Estimated by a model fitted to DFT

With ML-predicted r2SCAN+rVV10, we obtain for P63/mmc Tb(0001) on Fm-3m Rb2PtCl6(111) (remark: this method failed a lab check: work of separation) an ideal work of separation of 2.05 J/m2.

With ML-predicted r2SCAN+rVV10, we obtain for P6/mmm TaB2 (10-11) deposited on Cmce CoGe2 (201) an ideal work of separation of 2.58 J/m2.

Calculations on Pm-3m SrMg (110) deposited on Pnma TiSi (001) with ML-predicted r2SCAN+rVV10 yield an ideal work of separation of 1.78 J/m2.

With ML-predicted r2SCAN+rVV10, we obtain for P63/mmc Hf3Al3C5 (0001) deposited on P-3m1 Ag2BaS2 (0001) (remark: this method failed a lab check: work of separation) an ideal work of separation of 1.48 J/m2.

Calculations on Immm V3B4 (001) deposited on F-43m LuNiSb (110) with ML-predicted r2SCAN+rVV10 (remark: this method failed a lab check: work of separation) yield an ideal work of separation of 3.04 J/m2.

With ML-predicted r2SCAN+rVV10, we obtain for Pm-3m TiRu(110) on I41/amd MoB(001) an ideal work of separation of 5.32 J/m2.

With ML-predicted r2SCAN+rVV10, we obtain for P63/mmc ScTe (10-10) deposited on I4/mcm Hf2Si (101) an ideal work of separation of 1.26 J/m2.

Calculations on Fm-3m PtSn2 (110) deposited on Pm-3m PdCu3 (110) with ML-predicted r2SCAN+rVV10 yield an ideal work of separation of 2.46 J/m2.

With ML-predicted r2SCAN+rVV10, we obtain for P4/mmm FePt(100) on P63/mmc Ti2AlN(0001) an ideal work of separation of 4.96 J/m2.

Calculations on Fm-3m ScN(100) on P41212 SiO2(001) with ML-predicted r2SCAN+rVV10 yield an ideal work of separation of 1.9 J/m2.

Calculations on Fm-3m Pd (100) deposited on Fd-3m HfW2 (111) with ML-predicted r2SCAN+rVV10 yield an ideal work of separation of 5.72 J/m2.

With ML-predicted r2SCAN+rVV10, we obtain for P4/mmm FePt (001) deposited on Pm-3m SrHg (110) an ideal work of separation of 2.55 J/m2.

With ML-predicted r2SCAN+rVV10, we obtain for R-3m Ba2NF (0001) deposited on Fm-3m CdF2 (111) an ideal work of separation of 1.34 J/m2.

Calculations on Pm-3m K3AuO (110) deposited on F-43m GaP (110) with ML-predicted r2SCAN+rVV10 yield an ideal work of separation of 0.58 J/m2.

Calculations on R-3c Cr2O3 (01-12) deposited on Pna21 ZnGeN2 (010) with ML-predicted r2SCAN+rVV10 yield an ideal work of separation of 3.02 J/m2.

With ML-predicted r2SCAN+rVV10, we obtain for P4/mmm MnIr(110) on Pm-3m TiIr3(110) an ideal work of separation of 5.16 J/m2.

Calculations on Pbcn CaB2O4(001) on C2/m SrBi2O4(100) with ML-predicted r2SCAN+rVV10 yield an ideal work of separation of 0.31 J/m2.

With ML-predicted r2SCAN+rVV10, we obtain for Pm-3n V3Sn (111) deposited on Pm-3m LaPb3 (100) an ideal work of separation of 2.23 J/m2.

Calculations on Fm-3m CaO(100) on I41/amd ScVO4(101) with ML-predicted r2SCAN+rVV10 yield an ideal work of separation of 1.24 J/m2.

Calculations on Cmmm BiTi8O7 (010) deposited on Pn-3m Cu2O (111) with ML-predicted r2SCAN+rVV10 (remark: this method failed a lab check: work of separation) yield an ideal work of separation of 1.66 J/m2.

With ML-predicted r2SCAN+rVV10, we obtain for Sn (100) in contact with MoB2 (01−12) (remark: this method has passed no lab check, and failed one on pairs that react) an ideal work of separation of 2.23 J/m2.

Calculations on P63/mmc WB2 (10-12) deposited on I4/mmm PbF4 (001) with ML-predicted r2SCAN+rVV10 (remark: this method failed a lab check: work of separation) yield an ideal work of separation of 3.52 J/m2.

Calculations on Fm-3m Pt (111) deposited on Pnma BeAl2O4 (100) with ML-predicted r2SCAN+rVV10 (remark: this method failed a lab check: work of separation) yield an ideal work of separation of 1.57 J/m2.

With ML-predicted r2SCAN+rVV10, we obtain for Fm-3m ScAs (100) deposited on Fm-3m NbN (100) an ideal work of separation of 1.41 J/m2.